Estimates, from a fitted model

ML-estimated bulk modulus B [GPa]
Mg0.975Al0.102Si0.8482Bi0.0738O2.974 | 149
CeYO3 | 141
BaFe2Sn2 | 54
Eu5Fe4 | 31.4
KGaGeO4 | 52
PdCuO2 | 156
Fe2.925Ca0.0203Sr0.0607Mg0.069Al1.9Si3O12 | 178
I41/amd ErPSe4 | 40.2